Estimates, from a fitted model

For each compound: ML-estimated formation enthalpy [eV/atom]; ML-estimated Debye temperature [K]; ML-estimated modulus of compression [GPa]; ML-estimated highest phonon frequency [cm⁻¹]
SrWO3 -2.58, 437, 190, 665
CaErTiBrO4 -3.37, 358, 80, 778
Re3Ru -0.09, 428, 350, 172
Rb2PdBr4 (P4/mmm) -1.40, 131, 12, 241
Rb3ScAl2F12 -3.77, 388, 52, 635
Pr3YCl4O4 -3.49, 326, 90, 512
RbLiH2 -0.33, 305, 15, 922
Li6Ta3Pd2Cu6 -0.11, 257, 90, 418